Crystal  Space group  Case  Method  Remark  Result
gallium nitride covered by Zn$_{0.9}$Sn$_{0.1}$O$_{0.67}$N$_{0.29}$  -  -  ML-r2SCAN with hybrid band edges  a learned potential made the glass; this method failed a lab check  conduction-band offset ΔE$_{c}$ (Zn$_{0.9}$Sn$_{0.1}$O$_{0.67}$N$_{0.29}$ relative to GaN) -1.00 eV
PtP(10$\bar{1}$1) surface  P6$_{3}$/mmc, hexagonal  -  ML-r2SCAN+rVV10  -  surface formation energy 0.74 J/m²
Y$_{2}$Ag$_{3}$BiSe$_{6}$  C2/m, monoclinic  point defect v$_{Se}$, growth conditions most conducive to defect formation  ML-r2SCAN with HSE06 band edges  further charges may be stable  formation energy with the Fermi level at midgap 2.24 eV
Zn$_{3}$BSb$_{3}$(12$\bar{3}$0) surface  P6$_{3}$/m, hexagonal  -  ML-r2SCAN  -  surface formation energy 0.29 J/m²
cubic scandium trialuminide (100)/cubic zinc aluminate (100)  -  -  ML-r2SCAN+rVV10  this method failed a lab check  interfacial work of separation 2.59 J/m²
MgWO4·H2O  P-1  -  ML-r2SCAN  -  electron effective mass 5.4 m_e
P solute in hcp Co at 550 K  -  -  ML-r2SCAN  -  Gibbs energy of GB segregation -0.80 eV
RbPdH  Cmcm, orthorhombic  -  ML-r2SCAN  -  electron effective mass 0.59 m_e
GdNb$_{2}$GaO$_{8}$(001) surface  C2/m, monoclinic  from the bulk band edges  ML-HSE06  -  ionization energy 7.46 eV
In0.6875Ga0.3125P/GaAs0.875Sb0.125 on InP(001)  -  -  ML-HSE06 + SOC  this method failed a lab check  E$_{v}$(In$_{0.6875}$Ga$_{0.3125}$P) - E$_{v}$(GaAs$_{0.875}$Sb$_{0.125}$) -0.57 eV
Fe$_{4}$HBr$_{2}$NO$_{2}$  P$\bar{1}$, triclinic  -  ML-r2SCAN+rVV10  -  hole effective mass 15.2 m_e
melt-quenched amorphous GeTeSe (atomic ratio Ge:Te:Se = 42:32:26)  -  -  ML-r2SCAN with HSE06's shift  a learned potential made the glass; this method failed a lab check  predicted Tauc gap 0.63 eV
Cu (copper)  Fm$\bar{3}$m, cubic  W at infinite dilution  ML-r2SCAN  -  dissolution energy from the elemental solute 2.58 eV
melt-quenched amorphous Si$_{16.8}$Y$_{10.6}$La$_{9.2}$O$_{63.4}$  -  -  ML-r2SCAN  a learned potential made the glass  predicted E$_{g}$ including tail states 4.55 eV
TeP2S6  R3  -  ML-r2SCAN+rVV10  without LO-TO splitting  highest Γ-point phonon frequency 579 cm⁻¹
a-CoNiNb (atomic ratio Co:Ni:Nb = 67:17:16)  -  -  ML-r2SCAN  a learned potential made the glass  dens. 8.96 g/cm³
melt-quenched amorphous Si$_{17.8}$Y$_{11.2}$B$_{6.3}$Li$_{1.9}$O$_{62.8}$  -  -  ML-r2SCAN+rVV10  a learned potential made the glass  Young modulus 76 GPa
KTiSe$_{3}$  Pma2, orthorhombic  -  ML-r2SCAN+rVV10  -  electron effective mass 1.23 m_e
Hf$_{4}$CdAuC$_{2}$  P$\bar{6}$m2, hexagonal  -  ML-PBEsol  -  compression modulus 149 GPa
melt-quenched amorphous Nb$_{13.7}$W$_{8.2}$La$_{4.7}$Si$_{2.6}$O$_{70.9}$  -  -  ML-r2SCAN+rVV10  a learned potential made the glass  dens. 4.80 g/cm³
Sr$_{3}$LiAsO$_{7}$  Cmc2$_{1}$, orthorhombic  -  ML-r2SCAN  without LO-TO splitting  highest Γ-point phonon frequency 864 cm⁻¹
Ba$_{3}$Pd$_{4}$Sb$_{4}$(010) surface  Pmmm, orthorhombic  -  ML-r2SCAN+rVV10  -  E$_{vac}$ − E$_{F}$ 3.62 eV
Lu6WO12  R-3  -  ML-r2SCAN  -  electronic dielectric constant 4.35
Sr$_{4}$SiN$_{3}$  P$\bar{6}$m2, hexagonal  -  ML-r2SCAN  -  E$_{form}$ -0.87 eV per atom
Pt3Cu2Sb  Cmcm  (100) surface  ML-PBEsol  -  E$_{vac}$ − E$_{F}$ 4.87 eV
gallium nitride covered by Tb$_{0.7}$Sn$_{0.3}$O$_{1.65}$  -  -  ML-r2SCAN with hybrid band edges  a learned potential made the glass; this method failed a lab check; 4f levels left out  conduction-band offset ΔE$_{c}$ (Tb$_{0.7}$Sn$_{0.3}$O$_{1.65}$ relative to GaN) 0.32 eV
amorphous Fe71Bi29 oxide  -  -  ML-r2SCAN+rVV10  a learned potential made the glass  dens. 6.69 g/cm³
bilayer CuBr2  -  -  ML-r2SCAN+rVV10  this method failed a lab check  work of adhesion 0.219 J/m²
CeReRuB$_{6}$  Imm2, orthorhombic  -  ML-r2SCAN, from the Fermi surface  -  average plasma frequency ω$_{p}$ 2.21 eV
SrHf$_{2}$S$_{4}$  Cmcm, orthorhombic  Hf vacancy diffusion, path: the easiest  ML-r2SCAN+rVV10 on a learned potential's paths  -  E$_{mig}$ 1.93 eV
interface of indium phosphide with zinc telluride, (001) orientation, at the in-plane lattice constant of In$_{0.25}$Ga$_{0.75}$As  -  -  ML-HSE06 + SOC  this method failed a lab check  E$_{v}$(InP) - E$_{v}$(ZnTe) -0.60 eV
ScRu contact on β-Ga$_{2}$O$_{3}$(100)  -  -  ML-r2SCAN  -  interface energy per unit area -2.95 J/m²